Estimated by a model fitted to DFT

ML-predicted DFT-HSE06 run on A-lanthanum(III) oxide, silicon-beryllium pair (Si_La–Be_i) (remark: shallow levels aren't counted) finished: trap level Et − Ev (3+/+) = 3.71 eV
ML-predicted DFT-HSE06 run on wurtzite gallium(III) nitride (space group P63mc), manganese-zinc pair (Mn_Ga–Zn_Ga) (remark: shallow levels aren't counted) finished: trap level Et − Ev (-/2-) = 2.28 eV
surrogate DFT-HSE06 run on β-trisilicon tetranitride (space group P63/m), carbon-selenium pair (C_Si–Se_N) (remark: shallow levels aren't counted) finished: trap level Et − Ev (0/-) = 3.31 eV
ML-estimated DFT-HSE06 run on α-quartz GeO2 (space group P3121), Mg on Ge's site next to Mo on Ge's site (remark: shallow levels aren't counted) finished: trap level Et − Ev (-/2-) = 4.7 eV
estimated DFT-HSE06 run on hafnium dioxide (space group Pca21), beryllium-calcium pair (Be_Hf–Ca_Hf) (remark: shallow levels aren't counted) finished: trap level Et − Ev (-/2-) = 1.42 eV
estimated DFT-HSE06 run on zinc-blende AlAs (space group F-43m), P on As's site next to interstitial vanadium (V, which isn't a vacancy) (remark: shallow levels aren't counted) finished: trap level Et − Ev (+/0) = 1.71 eV
surrogate DFT-HSE06 run on wurtzite aluminium nitride (space group P63mc), chlorine-nitrogen pair (Cl_N–N_i) (remark: shallow levels aren't counted) finished: trap level Et − Ev (3+/2+) = 0.51 eV
ML-predicted DFT-HSE06 run on diamond cubic elemental silicon, chromium-iron pair (Cr_i–Fe_i) (remark: shallow levels aren't counted) finished: trap level Et − Ev (+/0) = 1.03 eV
estimated DFT-HSE06 run on cubic BAs (space group F-43m), vacancy of B next to interstitial Ni (remark: shallow levels aren't counted) finished: trap level Et − Ev (2-/3-) = 1.79 eV
ML-predicted DFT-HSE06 run on 4H-carborundum, sulfur incorporated on the carbon sublattice adjacent to vanadium incorporated on the carbon sublattice (remark: shallow levels aren't counted) finished: trap level Et − Ev (3+/2+) = 1.1 eV
ML-estimated DFT-HSE06 run on monoclinic zirconium oxide (space group P21/c), manganese-sodium pair (Mn_Zr–Na_Zr) (remark: shallow levels aren't counted) finished: trap level Et − Ev (2-/3-) = 1.85 eV
ML-DFT-HSE06 run on α-quartz silicon dioxide (space group P3221), germanium-copper pair (Ge_Si–Cu_i) (remark: shallow levels aren't counted) finished: trap level Et − Ev (2+/+) = 1.32 eV
estimated DFT-HSE06 run on wurtzite beryllia (space group P63mc), arsenic-nitrogen pair (As_Be–N_O) (remark: shallow levels aren't counted) finished: trap level Et − Ev (0/2-) = 6.99 eV
estimated DFT-HSE06 run on cubic Sc2O3 (space group Ia-3), B on Sc's site next to interstitial F (remark: shallow levels aren't counted) finished: trap level Et − Ev (0/-) = 1.54 eV
ML-predicted DFT-HSE06 run on cubic zinc(II) sulfide, lanthanum-lithium pair (La_Zn–Li_i) (remark: shallow levels aren't counted) finished: trap level Et − Ev (2+/0) = 2.65 eV
estimated DFT-HSE06 run on rutile TiO2 (space group P42/mnm), Sn on Ti's site next to interstitial vanadium (V, which isn't a vacancy) (remark: shallow levels aren't counted) finished: trap level Et − Ev (+/0) = 3.02 eV
ML-predicted DFT-HSE06 run on cubic yttrium(III) oxide (space group Ia-3), antimony-vacancy pair (Sb_Y–V_O) (remark: shallow levels aren't counted) finished: trap level Et − Ev (3+/2+) = 2.27 eV
ML-predicted DFT-HSE06 run on 2H-molybdenum(IV) sulfide (space group P63/mmc), silicon-iron pair (Si_Mo–Fe_i) (remark: shallow levels aren't counted) finished: trap level Et − Ev (0/-) = 1.28 eV
surrogate DFT-HSE06 run on cubic calcium difluoride, boron-lanthanum pair (B_Ca–La_Ca) (remark: shallow levels aren't counted) finished: trap level Et − Ev (2+/0) = 7.17 eV
ML-DFT-HSE06 run on Cu2O (space group Pn-3m), Cd on Cu's site next to Ga on Cu's site (remark: shallow levels aren't counted) finished: trap level Et − Ev (+/0) = 1.56 eV
surrogate DFT-HSE06 run on Si2N2O (space group Cmc21), In on Si's site next to S on N's site (remark: shallow levels aren't counted) finished: trap level Et − Ev (+/0) = 0.31 eV
ML-DFT-HSE06 run on 2H-WSe2 (space group P63/mmc), Re on W's site next to interstitial vanadium (V, which isn't a vacancy) (remark: shallow levels aren't counted) finished: trap level Et − Ev (3+/2+) = 0.17 eV
estimated DFT-HSE06 run on zircon-type hafnium orthosilicate, tin-zinc pair (Sn_Si–Zn_Si) (remark: shallow levels aren't counted) finished: trap level Et − Ev (+/0) = 0.51 eV
ML-estimated DFT-HSE06 run on zinc-blende ZnSe, silver-hydrogen pair (Ag_Zn–H_i) (remark: shallow levels aren't counted) finished: trap level Et − Ev (0/2-) = 2.32 eV
estimated DFT-HSE06 run on cubic cerium(IV) oxide, oxygen divacancy (V_O–V_O) (remark: shallow levels aren't counted) finished: trap level Et − Ev (4+/3+) = 2.45 eV
ML-estimated DFT-HSE06 run on wurtzite zinc(II) oxide, silver-rhenium pair (Ag_Zn–Re_Zn) (remark: shallow levels aren't counted) finished: trap level Et − Ev (2+/+) = 1.59 eV
ML-estimated DFT-HSE06 run on rhombohedral lanthanum aluminum oxide (space group R-3c), beryllium-vacancy pair (Be_La–V_O) (remark: shallow levels aren't counted) finished: trap level Et − Ev (0/-) = 4.24 eV
ML-DFT-HSE06 run on ZnTe (space group F-43m), Fe on Zn's site next to interstitial Ni (remark: shallow levels aren't counted) finished: trap level Et − Ev (+/0) = 0.53 eV
ML-DFT-HSE06 run on boron nitride (space group F-43m), fluorine-lanthanum pair (F_N–La_B) (remark: shallow levels aren't counted) finished: trap level Et − Ev (+/0) = 3.6 eV
ML-predicted DFT-HSE06 run on monoclinic gallia, beryllium-tungsten pair (Be_Ga–W_Ga) (remark: shallow levels aren't counted) finished: trap level Et − Ev (2+/+) = 2.25 eV
ML-estimated DFT-HSE06 run on zinc-blende GaP (space group F-43m), Ga on P's site next to interstitial Na (remark: shallow levels aren't counted) finished: trap level Et − Ev (0/-) = 0.88 eV
surrogate DFT-HSE06 run on indium gallium zinc oxide (space group P2/m), germanium-potassium pair (Ge_Zn–K_Ga), atomically ordered alloy (remark: shallow levels aren't counted) finished: trap level Et − Ev (2+/+) = 0.51 eV